Neither calculated nor measured, every value below is a machine-learned model's estimate of what the named method would find. Some random noise has been added.

This section concerns NbGe₂ on Si(100) with one In atom in place of a host Si atom at the interface (remark: an idealized interface), whose segregation energy in surrogate DFT (r2SCAN) is about -1.5 eV.
For a substitutional Sn atom in the interfacial region of amorphous Al₂Mg₂O₅/Si(100) (remark: an idealized interface; a learned potential made the glass), surrogate DFT (r2SCAN) gives the dopant segregation energy as -0.04 eV.
This section concerns the O_i defect at the buried interface of TiPdGe-covered SiGe(100) (remark: an idealized interface), whose interface segregation energy in surrogate DFT (r2SCAN) is -0.51 eV.
The short answer is that the surrogate DFT (r2SCAN) interfacial segregation energy for one Pt atom in an interstitial position at the interface of SiGe(100) with an overlayer of amorphous Al₀.₆Hf₀.₄O₁.₇ (remark: an idealized interface; a learned potential made the glass) is -0.1 eV.
The surrogate DFT (r2SCAN) prediction for the minimum segregation energy (interface minus semiconductor interior, at the most favourable site) of a substitutional B atom where amorphous Ga₂O₃ meets Si(100) (remark: an idealized interface; a learned potential made the glass) is 0.09 eV.
The surrogate DFT (r2SCAN) prediction for the bulk-to-interface transfer energy (dopant energy at the best interface site minus that in the semiconductor) of Se substituting for Si placed at the Sb (arsenic type)-on-Si(111) interface (remark: an idealized interface) is -1.84 eV.
Surrogate DFT (r2SCAN) puts the dopant segregation energy (best interface site relative to the semiconductor interior, negative if the interface is preferred) for a single H interstitial at the interface of amorphous Lu₀.₈Ti₀.₂O₁.₆ on Si(100) (remark: an idealized interface; a learned potential made the glass) at about -1.21 eV.
